Crystal; Symmetry; Theory; Poisson ratio (ν)
ZrIrGe; I4/mmm; ML-r2SCAN; 0.291
CuAu₄Be; P4/mmm; ML-r2SCAN; 0.420
Cd₂Sn₂Sb₃As; P6₃mc; ML-r2SCAN; 0.306
ZnGaCrO₄; I4̄; ML-r²SCAN+U; 0.334
CaTi₂Cu₆Ni₂O₁₀; I4̄2m; ML-r²SCAN+U; 0.388
Ti13SN10; P42/mmc; ML-r2SCAN; 0.269
OPtAuAl5; Imm2; ML-r2SCAN; 0.324
La2AuGe; P21/m; ML-r2SCAN; 0.328